Estimates for ideal, clean interfaces

PrPt2(111)/PaIr3(100)
functional: ML-estimated r2SCAN+rVV10
work of separation W_sep: 4.55 J/m^2

W(110) on a paratellurite-type TeO2(101) substrate
functional: ML-estimated r2SCAN+rVV10
remark: this method failed a lab check: a work of adhesion's change between two substrates
work of separation W_sep: 2.91 J/m^2

P-62m TaN(11-20) on Pm-3m Pd3Sn(100)
functional: ML-estimated r2SCAN+rVV10
work of separation W_sep: 2.35 J/m^2

TaSb2(10-1)/VN(100)
functional: ML-estimated r2SCAN+rVV10
work of separation W_sep: 1.1 J/m^2